# Output of a DFT surrogate for possibly hypothetical materials

| compound | space group | theory | conduction spin splitting [meV] |
|---|---|---|---|
| C18H10Br2N2O2S | C2/c, No. 15 | ML-r²SCAN + SOC | 0 |
| FrK4H5 (francium potassium hydride) | C2/m, No. 12 | ML-r²SCAN + SOC | 0 |
| Cs2Rb2HgSb2 | P212121 | ML-r²SCAN + SOC | 0 |
| CsPoSe3 | P21/c, No. 14 | ML-r²SCAN + SOC | 0 |
| ordered Mg0.25Hg0.75As4 | P21, No. 4 | ML-r²SCAN + SOC | 0 |
| Rb2(SeH)I | P21/m, No. 11 | ML-r²SCAN + SOC | 0 |
| Na5AgSb2 | R-3m | ML-r²SCAN + SOC | 0 |
| Rb3Pb2F7 (rubidium lead fluoride) | I4/mmm, No. 139 | ML-r²SCAN + SOC | 0 |
| YHTe | P-6m2, No. 187 | ML-r²SCAN + SOC | 0 |
| BaMoO4 | P21/c | ML-r²SCAN + SOC | 0 |
| C33H24O4 | P1, No. 1 | ML-r²SCAN + SOC | 0 |
| La5H9ClS5Rh | P2/m, No. 10 | ML-r²SCAN + SOC | 0 |